Rough figures, taken from calculations and perturbed at random

compound; space group; system; theory; remark; result
HfO2; Pca21; nearest-neighbour pair of one Ta atom in place of a host Hf atom and the Al_Hf substitutional defect; approximate HSE06; -; complex binding energy, Al_Hf(-1) + Ta_Hf(0) → Al_Hf–Ta_Hf(-1) 0.32 eV
C; Fd-3m; diffusing Zr interstitials, q = 0, diamond-cubic; approximate HSE06; r2SCAN's barrier changed by +0.37 eV from the smaller supercell to the larger, so it may not be converged in the cell's size; migration enthalpy (in all three dimensions) 2.8 eV
alpha-GaN; -; Cd substituting for Ga next to Li substituting for Ga; approximate HSE06; -; CBM-referenced depth of ε(-2/-3) 1.21 eV
HfZrO4; Pc; substitutional W on the Hf sublattice beside a N_O substitution, an ordered alloy; approximate HSE06; a level of N_O–W_Hf may be missing; transition level for +3/+1 relative to the VBM 1.1 eV
4H-SiC; P63mc; Al occupying one Si site in the first coordination shell of a single Si atom replacing C; approximate HSE06; -; binding energy (positive if they attract) (Al_Si(0) + Si_C(+1) → Al_Si–Si_C(+1)) 0.82 eV
A-La2O3; -; substitutional Sr on the La site and a vacancy left by a missing La atom on neighbouring sites; approximate HSE06; -; binding energy associated with Sr_La(-1) + v_La(-3) → Sr_La–v_La(-4) -0.56 eV
monoclinic Ga2O3; -; empty Ga lattice site adjacent to the N-on-O substitution; approximate HSE06; "N_O–v_Ga can rearrange into a lower defect; the host may rearrange around v_Ga(-2); v_Ga can rearrange into a lower defect"; binding energy for E_F pinned at mid-gap 3.57 eV
zinc-blende GaAs; -; C_As-V_As complex; approximate HSE06; v_As can rearrange into a lower defect; binding energy (positive if they attract) (between neutral defects) 1.06 eV
tetragonal SrTiO3; I4/mcm; Mg_Ti-V_Sr pair; approximate HSE06; "sensitive to the host's soft mode; the perfect host can distort, which the reference lacks; the host may rearrange around Mg_Ti–v_Sr(0); Mg_Ti–v_Sr(-4) may not be converged"; E_C − ε(0/-4) 2.78 eV
α-quartz SiO2; -; 1NN complex of the Al_Si substitutional defect with a single C atom replacing Si; approximate HSE06; "some electrons of C_Si(-2) may be the host's own; the host may rearrange around C_Si(-2)"; binding energy with the Fermi level at the conduction band's bottom 0.19 eV
α-Al2O3; -; interstitial O next to interstitial O; approximate HSE06; -; E(0/-2) − E_VBM 3.85 eV
bixbyite Y2O3; -; Ge_Y-H_i complex; approximate HSE06; "some electrons of Ge_Y–H_i(-4) may be the host's own; some electrons of Ge_Y(-3) may be the host's own"; binding energy evaluated at the conduction band's bottom -0.74 eV
W; Im-3m; Mo on the W site paired with a W vacancy, bcc; approximate r2SCAN; -; migration barrier (in all three dimensions) 2.17 eV
InGaZnO4; P2/m; Sn in place of one In atom next to a H interstitial, an ordered alloy; approximate HSE06; -; pair binding energy at total charge +2 -0.47 eV
monoclinic ZrO2; -; complex of a C_O substitution and a vacant O site; approximate HSE06; "C_O–v_O(+6) may not be converged; the host may rearrange around C_O(+4)"; binding energy (positive if they attract) (C_O(+4) + v_O(+2) → C_O–v_O(+6)) -0.04 eV
silicon; -; H_i-H_i complex; approximate HSE06; -; binding energy (positive if they attract) (between neutral defects) 2.69 eV
wurtzite AlN; P63mc; Mg in place of one Al atom paired with Zn at an Al site; approximate HSE06; -; transition level for -1/-2 relative to the VBM 1.58 eV
wurtzite ZnO; -; Ag on Zn's site next to Si on Zn's site; approximate HSE06; -; binding energy at E_F = the valence band's top -0.03 eV
diamond-cubic Ge; Fd-3m; S on the Ge sublattice paired with Si occupying one Ge site at nearest-neighbour distance; approximate HSE06; at or just beyond a band edge in HSE06; transition level above valence band (0/-1) 0.49 eV
bixbyite In2O3; -; F_O-Hf_In pair; approximate HSE06; -; pair binding energy (F_O(+1) + Hf_In(+1) → F_O–Hf_In(+2)) -0.57 eV
AlAs; F-43m; interstitial Ru diffusion, zinc-blende, charge 0, unpaired electrons: 2; approximate HSE06; -; migration barrier (in all three dimensions) 1.09 eV
hafnon (HfSiO4); -; complex of nitrogen in place of one oxygen atom and titanium substituting for hafnium; approximate HSE06; -; ε(+2/+1) referenced to the valence band edge 1.53 eV
zircon, ZrSiO4; -; empty O lattice site as a nearest neighbour of P at a site normally held by Si; approximate HSE06; -; complex binding energy, P_Si(+1) + v_O(0) → P_Si–v_O(+1) 1.32 eV
zinc-blende SiGe; -; Sn substituting for Ge in the first coordination shell of a single Sb atom replacing Si, an ordered alloy; approximate HSE06; Sn_Ge(0) can rearrange into a lower defect; E_B (neutral) 0.05 eV